Values estimated by a neural network for materials that may not exist.

compound, symmetry, method, remark, result
cubic NaCl(100)/monoclinic Li3TaO4(001), -, ML-r2SCAN+rVV10 with HSE06 band edges, -, valence offset (film less substrate) -0.1 eV
amorphous Se68Zn26In6 oxide, -, ML-r2SCAN+rVV10, a learned potential made the glass, density 4.5 g/cm³
orthorhombic CdSi6GeAu2Se7, I222, ML-r2SCAN+rVV10, without LO-TO splitting, highest zone-center phonon frequency 485 cm-1
monoclinic K2Ag2US4, C2/m, ML-r2SCAN, -, electronic permittivity by r2SCAN 5.5